In place of calculations or measurements, all entries below give a machine-learned model's estimate of what the named method would yield. Some random noise has been added.

We consider a pair made of a Zr vacancy and a W dopant on a Hf site (VZr–WHf) in monoclinic ordered Hf0.5Zr0.5O2 (Pc, long-range-ordered alloy), for which the ML-DFT-HSE06 pair binding energy (isolated defects minus complex) for neutral pair from neutral constituents is 2.7 eV.
[ML-DFT-HSE06] The pair binding energy (neutral pair from neutral constituents, positive = bound) for the Cl–Cl complex (Cl_{O}–Cl_{O}) in hexagonal La2O3 is -0.60 eV.
Applied to a silicon substitutional next to an interstitial aluminum atom in diamond-cubic germanium (Fd-3m), ML-DFT-HSE06 gives the binding energy (positive if they attract) (between neutral defects) as about 0.0 eV.
For the work of separation (relaxed separated slabs minus the joined interface, per unit area, with the impurity on its preferred side) of an overlayer of Ca (111) on Ti-terminated 211 MAX-type Ti2AlC (0001) with 9.3e14 atoms/cm² of B at the buried interface (remark: not checked against measurements), ML-DFT-r2SCAN yields 2.72 J m⁻².
Going by ML-DFT-r2SCAN, the work of separation after relaxation for an overlayer of RuAl (110) on WC-terminated ζ-Fe2N-type W2C (110) with 8.8 C atoms per square nanometre at the buried interface (remark: not checked against measurements) should be about 3.0 J m⁻².
The predicted binding energy (positive if they attract) (between neutral defects) for Mg on Si's site next to interstitial Ni in diamond cubic Si (Fd-3m), using ML-DFT-HSE06, is about 1.7 eV.
With the ML-DFT-HSE06 functional, the binding energy (positive if they attract) (between neutral defects) for B on Ge's site next to Pt on Ge's site in zinc-blende SiGe (F-43m, an ordered alloy) works out to 0.0 eV.
Property: best-site segregation energy (interface minus semiconductor interior); system: Ge on the Si sublattice at the Si (110) face beneath a layer of Ta2B (remark: an idealized interface); ML-DFT-r2SCAN value: about -0.03 eV.
In the case of Pt-terminated delafossite-type PtCoO2 (0001) coated with Pt (111), with F impurities at 1.3e15 cm⁻² at the boundary (remark: this method has passed no lab check, and failed one on pairs that react), the work of separation after relaxation from ML-r2SCAN+rVV10 is 2.0 J m⁻².
System: a Li_i-C_Ge pair in Ge; functional: ML-DFT-HSE06; pair binding energy (neutral defects, energy released on pairing): 0.19 eV.
The ML-DFT-HSE06 result for the binding energy of the complex (neutral pair from neutral constituents, > 0 is attractive) of an aluminum monovacancy neighboring ruthenium substituting for aluminum (V_Al–Ru_Al) in theta-alumina is 2.8 eV.
Turning to a Fe_Si-Au_Si pair in zinc-blende SiGe (F-43m, an ordered alloy), the ML-DFT-HSE06 pair binding energy for neutral pair from neutral constituents (> 0 is attractive) amounts to 0.85 eV.
Modelling a Cl-on-Se substitution neighboring an interstitial Ta atom in cubic ZnSe with ML-DFT-HSE06, one finds that the E_bind (energy released on pairing) for neutral defects is 0.91 eV.
At the ML-r2SCAN+rVV10 level, the relaxed separation energy per unit area for the interface between Rh (111) and Ga2O3 (010) (β-gallia type) containing C at 9.5 atoms per nm² (remark: this method failed a lab check: a work of adhesion's change between two substrates) is 2.0 J m⁻².
Our ML-r2SCAN+rVV10 estimate of the relaxed work of separation (impurity left on the energetically preferred surface) for the Sn (100)/rock salt-type LiF (001) interface with F at an areal density of 4.2 nm^-2 (remark: this method failed a lab check: a work of adhesion's change between two substrates) is about 0.22 J m⁻².
